Machine-learning estimates, not calculations

Compound & Symmetry & System & Functional & Remark & Result \\
\hline
alpha-Al2O3 & R-3c & C_O substitutional defect paired with Lu substituting for Al at nearest-neighbour distance & ML-predicted HSE06 & - & neutral complex dissociation energy 0.24 eV \\
4H-SiC & P63mc & extra K atom between lattice sites with O at a site normally held by Si as its nearest neighbour & estimated HSE06 & shallow levels aren't counted & +1/0 charge-state transition energy above the VBM 2.16 eV \\
monoclinic HfO2 & - & 1NN complex of one Sn atom in place of a host Hf atom with the B-on-Hf substitution & surrogate HSE06 & shallow levels aren't counted & -1/-3 level, VBM-referenced 4.4 eV \\